Machine-learning estimates, not calculations

* ZnGeN2(010) with an YH2(110) overlayer: ML-predicted r2SCAN+rVV10 (remark: this method failed a lab check: work of separation) work of separation 2.09 J/m²
* R-3m Pt3Te4(0001) on Cmcm ZrTe5(010): ML-predicted r2SCAN+rVV10 work of separation 0.28 J/m²